Neural-network predictions for materials that may not exist (not simulated directly).

strontium calcium molybdenum nitride Sr2CaMoN4 (Pmn21, orthorhombic); ML-r2SCANh; static dielectric constant: 10.5
Rb3Li3UZnF13 (P63mc); ML-r2SCAN+U and HSE06; static dielectric constant: 8.3